These calculated values have been blurred a little, so none is exact.

Approximate DFT-r2SCAN predicts the CBM of In0.25Ga0.75As relative to GaAs for the interface of In0.25Ga0.75As on GaAs(001) to be -0.2 eV.
In this work, the segregation energy from bulk In0.5Ga0.5As for Mg substituting for Ga or In at the In0.5Ga0.5As/InP(001) interface (0.72×10¹⁴ atoms/cm²) at the approximate DFT-r2SCAN level is 0.06 eV.
Note that the approximate DFT-r2SCAN migration energy (E_m) for three-dimensional transport for diffusion of interstitial Mo in YAG (Ia-3d, garnet, charge state +2, unpaired electrons: 2) is 1.00 eV.
The CBM of Hg0.1875Cd0.8125S relative to Hg0.4375Mg0.5625S0.75Se0.25 for the junction between Hg0.4375Mg0.5625S0.75Se0.25 and Hg0.1875Cd0.8125S, strained to Hg0.0625Cd0.9375S (110), according to approximate HSE06 + SOC, is 0.15 eV.
The short answer is that the approximate DFT-r2SCAN migration energy along [0 0 1] for diffusion of interstitial H in aluminum nitride (charge state -1) is 2.08 eV.
Approximate DFT-r2SCAN puts the migration energy (E_m) for three-dimensional transport for diffusion of interstitial H in copper at about 0.38 eV.
Estimated transition level ε(3+/2+) measured from the VBM for a nearest-neighbor N(O)–Sc(Hf) pair in HZO (Pc, ordered alloy structure) (approximate DFT-HSE06): 1.9 eV.
Approximate DFT-HSE06 predicts the metastable transition level ε(3+/2+) measured down from the CBM for a nearest-neighbor Sc(Si)–Si(C) pair in 4H-silicon carbide to be 2.13 eV.
With the approximate DFT-r2SCAN functional, the monovacancy formation energy for diffusion of Ir-site Ta via Ir vacancies in iridium works out to about 1.47 eV.
Approximate DFT-HSE06 predicts the pair binding energy (energy released on pairing) for neutral defects for a nearest-neighbor v(O)–v(Si) pair in quartz (silica) (P3_221) to be 5.13 eV.
Using approximate DFT-r2SCAN, we find that the pair binding energy (energy released on pairing) for Ca(Ga)[-] + Li(Ga)[2-] -> (Ca(Ga)-Li(Ga))[3-] for a nearest-neighbor Ca(Ga)–Li(Ga) pair in gallium nitride is -1.4 eV.
In this work, the CBM of InAs relative to GaP0.0625Sb0.9375 for GaP0.0625Sb0.9375/InAs on GaSb(001) at the approximate HSE06 + SOC level is about -0.62 eV.
For a system consisting of the junction between In0.25Ga0.75P and GaP, strained to GaP (001), the approximate HSE06 + SOC CBM of GaP relative to In0.25Ga0.75P is 0.10 eV.
In approximate DFT-HSE06, the transition level ε(3+/+) measured from the VBM associated with a nearest-neighbor Sn(Ga)–v(O) pair in IGZO (P2/m, ordered alloy structure) is 1.23 eV.
